Rough figures, taken from calculations and perturbed at random

crystal & space group & case & functional & remark & result \\
\hline
alpha-quartz SiO2 & P3221 & vacancy of O next to a vacancy of Si & approximate HSE06 & a lower state of v_O–v_Si(+2) may be missing; v_O–v_Si(+2) may not be converged & E$_{bind}$ (isolated defects minus complex) for Vac$_{O}^{••}$ + Vac$_{Si}^{×}$ -> (Vac$_{O}$–Vac$_{Si}$)$^{••}$ 3.83 eV \\
4H-CSi & - & F at the C position & approximate HSE06 & - & trap level E$_t$ − E$_v$ (3+/+) 0.9 eV \\
sapphire (Al$_2$O$_3$) & - & Y at the Al position neighboring Y at the Al position & approximate HSE06 & - & E$_{bind}$ (isolated defects minus complex) for neutral pair from neutral constituents 0.23 eV \\
monoclinic HfO$_2$ & - & Y at the Hf position neighboring Si at the Hf position & approximate HSE06 & the host may rearrange around Si_Hf–Y_Hf(+1) & trap level E$_t$ − E$_v$ (2+/+) 0.1 eV \\
wurtzite GaN & P6$_3$mc, hexagonal & Ge at the Ga position neighboring Be at the Ga position & approximate HSE06 & - & E$_{bind}$ (isolated defects minus complex) for Fermi level in the middle of the gap 0.72 eV \\
diamond cubic Si & - & substitutional Ga atom neighboring a substitutional Au atom & approximate HSE06 & - & trap depth E$_c$ − E$_t$ (0/-) 0.53 eV \\
HfZrO4 & Pc & Sr on Hf's site next to Ta on Hf's site, an ordered alloy & approximate HSE06 & the host may rearrange around Sr_Hf–Ta_Hf(+1) & trap depth E$_c$ − E$_t$ (+/-) 4.59 eV \\
monoclinic O$_2$Zr & P2$_1$/c, monoclinic & Nb at the Zr position neighboring Mg at the Zr position & approximate HSE06 & - & trap level E$_t$ − E$_v$ (-/2-) 3.84 eV \\